* MoS2 monolayer–Ta0.8Sb0.2O1.52N0.65 interface: ML-r2SCAN with hybrid band edges (remark: a learned potential made the glass; this method failed a lab check) electron barrier height 0.69 eV